Surrogate-model predictions

Hf(10-10)/Zr$_{2}$Ni(101) junction by ML-estimated r²SCAN+rVV10 => work of separation 3.55 J/m²
Pm-3m TmIn3(111) on P3121 IrGe4(0001) by ML-estimated r²SCAN+rVV10 => work of separation 2.3 J/m²